Machine-learning estimates, not calculations

Interstitial In (Inᵢ) diffusion in Cu₂O (space group No. 224) (cuprite, q=+1) was studied in surrogate r2SCAN, where its migration barrier equals 0.4 eV.

Within ML-r2SCAN, interstitial I (Iᵢ) diffusion in In₂O₃ (space group No. 206) (bixbyite, q=+1) is found to have a migration barrier of 1.2 eV.